Throughout this document, values are a machine-learned model's estimates of what the named functional would produce, not calculations or measurements. Some random noise has been added.

The value we adopt for the surrogate HSE06 neutral complex binding energy of the nearest-neighbour pair of the Au_Si substitutional defect and Ag substituting for Ge in SiGe, ordered as zinc blende (the real alloy is random) is 0.98 eV.
What does surrogate HSE06 give for the neutral complex binding energy of a complex of an interstitial Ru atom and an interstitial Co atom at nearest-neighbour separation in SiGe? 1.3 eV.
For an extra Pt atom between lattice sites added to a vacancy with one In on neighbouring lattice sites in germanium, the trapping energy (energy released when the neutral cluster binds one more neutral interstitial) expected from surrogate HSE06 is 3.1 eV.
With the surrogate r2SCAN functional, the interface segregation energy (referenced to the dopant inside the semiconductor, negative if the best interface site attracts it) for La5Si3 on Ge(001) with a single Nb interstitial at the interface (remark: an idealized interface) works out to about -2.7 eV.
The surrogate r2SCAN value of the work of separation after relaxation for Ni(111) on rutile-type SnO2(100) with 1.4e15 atoms/cm² of Cl where the two meet (remark: not checked against measurements) is 0.41 J/m².
Going by surrogate HSE06, the defect-pair binding energy for the first-neighbour pair formed by the Au_Al substitutional defect and the As vacancy in zinc-blende AlAs (remark: all defects neutral) should be about 3.3 eV.
Checked the surrogate HSE06 binding energy (energy released when two neutral defects form a neutral pair) for F on the C sublattice immediately neighbouring Bi at a site normally held by C in SiC (P63mc) and got 1.79 eV.
Modelling BAs with Si at a site normally held by As sitting right next to Cd substituting for B with surrogate HSE06, one finds that the defect binding energy (pair and separate parts all uncharged, positive means bound) is 0.8 eV.
Surrogate HSE06 predicts the capture energy (drop in energy on adding one neutral interstitial to the neutral cluster) for an extra W atom between lattice sites bound to a cluster of four Sb substituted next to a vacancy in germanium to be 1.6 eV.
Q: What is the surrogate r2SCAN work of separation (relaxed, with the impurity staying on whichever surface gives the lower energy) for the Sb(0001)-on-wurtzite-type ZnO(10-10) interface carrying Cl impurities at 6.0e14 cm⁻² (remark: not checked against measurements)? A: 0.3 J/m².
The surrogate HSE06 number for the defect-pair binding energy (all species neutral, positive for attraction) of the first-neighbour pair formed by a single Cr atom replacing Si and C on the Ge sublattice in SiGe (F-43m) is 1.3 eV.
Surrogate HSE06 puts the complex binding energy (sum of the two neutral formation energies minus that of the neutral pair) for a defect pair in LaAlO3 (R-3c) with interstitial W next to the Hf interstitial at 1.7 eV.
Property: segregation energy (negative when the best interface site is more stable than a site inside the semiconductor); system: the Zr interstitial at the interface between Zr5Si3 (Mn5Si3 type) and Si(111) (remark: an idealized interface); surrogate r2SCAN value: about -2.2 eV.
Q: What is the surrogate HSE06 defect-pair binding energy for the nearest-neighbour configuration of one Co atom in an interstitial position and the Zr_Si substitutional defect in SiGe, ordered as zinc blende (the real alloy is random) (remark: all defects neutral)? A: 1.5 eV.
